Estimated by a model fitted to DFT

Fm-3m CoSi2(110) on P63/mmc BaAgP(10-10)
functional: surrogate r2SCAN+rVV10
remark: this method failed a lab check: work of separation
ideal work of separation (W_sep): 1.33 J/m^2

cubic GaAs(110)/cubic C(110)
functional: surrogate r2SCAN+rVV10
ideal work of separation (W_sep): 2.35 J/m^2

pyrite-type PdSb₂(111)/hexagonal BeO(0001)A
functional: surrogate r2SCAN+rVV10
remark: this method failed a lab check: work of separation
ideal work of separation (W_sep): 0.77 J/m^2

body-centered tetragonal In(001)/monoclinic BiO₂(111̄)
functional: surrogate r2SCAN+rVV10
remark: this method failed a lab check: work of separation
ideal work of separation (W_sep): 2.17 J/m^2

I4/mmm In(110) on Fm-3m NdN(100)
functional: surrogate r2SCAN+rVV10
remark: this method failed a lab check: work of separation
ideal work of separation (W_sep): 0.82 J/m^2

hexagonal GaN(0001)A/tetragonal ZrO₂(101)
functional: surrogate r2SCAN+rVV10
ideal work of separation (W_sep): 1.83 J/m^2

hexagonal Ru(101̄1)/rhombohedral MoS₂(0001)
functional: surrogate r2SCAN+rVV10
remark: this method failed a lab check: work of separation
ideal work of separation (W_sep): 1.71 J/m^2

P42/mnm RuO2(101) on Fm-3m Li3Sb(111)
functional: surrogate r2SCAN+rVV10
remark: this method failed a lab check: work of separation
ideal work of separation (W_sep): 1.68 J/m^2